Estimated by a model fitted to DFT

ML-predicted r2SCAN+rVV10 predicts that cubic Ir(111) deposited on cubic InP(111)A (remark: this method failed a lab check: work of separation) has a work of separation (WoS) of 3.37 J m-2. ML-predicted r2SCAN+rVV10 predicts that orthorhombic ScSi(111) deposited on bcc Na(100) has a work of separation (WoS) of 0.85 J m-2. ML-predicted r2SCAN+rVV10 predicts that hexagonal Mg(10-10) deposited on bcc Na(110) has a work of separation (WoS) of 0.78 J m-2. ML-predicted r2SCAN+rVV10 predicts that tetragonal MoSi2(001) deposited on cubic Si(111) (remark: this method failed a lab check: work of separation) has a work of separation (WoS) of 2.72 J m-2. ML-predicted r2SCAN+rVV10 gives tetragonal Zr3Si(110) deposited on FeB-type ZrGe(110) a work of separation (WoS) of 3.4 J m-2. ML-predicted r2SCAN+rVV10 gives hexagonal Ti2GaC(0001) deposited on cubic ScSe(100) a work of separation (WoS) of 2.53 J m-2. ML-predicted r2SCAN+rVV10 gives tetragonal CuAl2(110) deposited on hexagonal CdSe(0001)B (remark: this method failed a lab check: work of separation) a work of separation (WoS) of 1.07 J m-2. ML-predicted r2SCAN+rVV10 predicts that orthorhombic Bi2TeO5(100) deposited on cubic ZnS(100) has a work of separation (WoS) of 0.68 J m-2. ML-predicted r2SCAN+rVV10 predicts that orthorhombic SrHfO3(001) deposited on cubic PbS(110) has a work of separation (WoS) of 1.13 J m-2. ML-predicted r2SCAN+rVV10 predicts that tetragonal Ta5Si3(110) deposited on tetragonal Mo5Si3(110) has a work of separation (WoS) of 5.68 J m-2. ML-predicted r2SCAN+rVV10 predicts that MAX-phase Ti2GaN(0001) deposited on orthorhombic Ni2Ge(001) has a work of separation (WoS) of 5.01 J m-2. ML-predicted r2SCAN+rVV10 predicts that cubic Ti2C(100) deposited on hexagonal Be(0001) has a work of separation (WoS) of 3.02 J m-2. ML-predicted r2SCAN+rVV10 predicts that ZrSi2-type HfGe2(010) deposited on orthorhombic Bi2GeO5(100) (remark: this method failed a lab check: work of separation) has a work of separation (WoS) of 2.73 J m-2. ML-predicted r2SCAN+rVV10 gives cubic LaZn(110) deposited on orthorhombic CaTiO3(001) (remark: this method failed a lab check: work of separation) a work of separation (WoS) of 1.93 J m-2. ML-predicted r2SCAN+rVV10 predicts that tetragonal HfO2(100) deposited on β-Mg2Si(110) has a work of separation (WoS) of 1.61 J m-2. ML-predicted r2SCAN+rVV10 predicts that Pa-3 MgSe2(110) on Fm-3m K2S(110) has a work of separation (WoS) of 0.65 J m-2. ML-predicted r2SCAN+rVV10 gives tetragonal TaP(101) deposited on antifluorite Na2O(111) (remark: this method failed a lab check: work of separation) a work of separation (WoS) of 0.46 J m-2. ML-predicted r2SCAN+rVV10 predicts that Cd(0001) on MoSi2(001) (molybdenum disilicide structure) (remark: this method has passed no lab check, and failed one on pairs that react) has an interfacial cleavage energy of 1.46 J m-2. ML-predicted r2SCAN+rVV10 gives the VN(110)–Cd(0001) interface (remark: this method has passed no lab check, and failed one on pairs that react) an interfacial cleavage energy of 1.54 J m-2. ML-predicted r2SCAN+rVV10 gives P42/nmc Nb4O5(201) on I41/amd ScPO4(100) (remark: this method failed a lab check: work of separation) a work of separation (WoS) of 1.52 J m-2. ML-predicted r2SCAN+rVV10 predicts that rutile RuO2(110) deposited on cubic GeTe(100) (remark: this method failed a lab check: work of separation) has a work of separation (WoS) of 1.34 J m-2. ML-predicted r2SCAN+rVV10 predicts that I4/mmm HfH2(112) on Fm-3m CaF2(111) (remark: this method failed a lab check: work of separation) has a work of separation (WoS) of 1.1 J m-2. ML-predicted r2SCAN+rVV10 gives Cmcm Pd3Te2(010) on I-42m Ag2ZnSnS4(001) (remark: this method failed a lab check: work of separation) a work of separation (WoS) of 0.95 J m-2. ML-predicted r2SCAN+rVV10 predicts that I4/mmm WSi2(110) on P4/mmm CuAu(110) has a work of separation (WoS) of 3.06 J m-2.